Machine-learning estimates, not calculations

monoclinic hafnia (P21/c), K interstitial complexed with a Mn interstitial
functional: ML-HSE06
Eb ((K_i–Mn_i)^{2-} from K_i^{1-} + Mn_i^{1-}, energy released on pairing): 0.46 eV

HZO (Pc), W substituting for Hf complexed with a Zr vacancy, ordered alloy
functional: surrogate HSE06
Eb ((W_Hf–V_Zr)^{1+} from W_Hf^{2+} + V_Zr^{1-}, energy released on pairing): 0.79 eV

quartz (silicon dioxide) (P3221), B substituting for Si complexed with Hf substituting for Si
functional: ML-estimated HSE06
Eb ((B_Si–Hf_Si)^{1+} from B_Si^{1+} + Hf_Si^{0}, energy released on pairing): 0.59 eV

alpha-Al2O3 (R-3c), Hf on Al's site next to interstitial N
functional: ML-predicted HSE06
Eb (EF at the VBM, energy released on pairing): -0.96 eV

4H-silicon carbide (P63mc), Ge substituting for Si complexed with a Cr interstitial
functional: ML-HSE06
Eb ((Ge_Si–Cr_i)^{2+} from Ge_Si^{0} + Cr_i^{2+}, energy released on pairing): -0.03 eV